Na2CoV2O7 (space group P-421m); ML-r2SCAN+U; hole mass: 15.7 m_e
Nb6CP3 (space group R3), (11-26) surface; ML-r²SCAN; surface energy: 2.17 J/m²
SrZrO3/LaGaO3 on LaScO3(001); an ML model of a dielectric-dependent hybrid+SOC (remark: this method failed a lab check); hole barrier from the first layer into the second: -0.54 eV
Hf2CoLaN4 (space group Cmcm); ML-r²SCAN; plasma frequency: 1.81 eV
Pb2K2Te3 (space group Pnma), (101) surface; ML-r²SCAN; ionization potential: 4.02 eV
NbGa3 on GaSb(110); ML-r2SCAN with HSE06 band edges (remark: this method failed a lab check); electron barrier: 0.39 eV
SrBe2N2 (space group P-3m1), neutral N vacancy, N-rich; ML-r²SCAN; formation energy: 4.12 eV
Ca5Al3O9F (space group Cm), migration of the Ca vacancy, ion charge: 2, path: the easiest; ML-HSE06 on a learned potential's paths; migration barrier: 1.11 eV
In4V2Sc (space group I4/mmm), neutral Sc monovacancy, scandium chemical potential at its upper limit; ML-r²SCAN; formation energy: 2.16 eV
Sr2TiO4(001) (K2NiF4 type) covered by Al3Sc(111); ML-r2SCAN+rVV10 with HSE06 band edges; electron barrier: -0.09 eV
LaSr3 (space group P2/m); ML-r²SCAN; formation energy: 0.07 eV per atom
CdH28C29S2N14 (space group C2/c), N vacancy; ML-HSE (remark: further charges may be stable); transition level above valence band (+1/0): 1.41 eV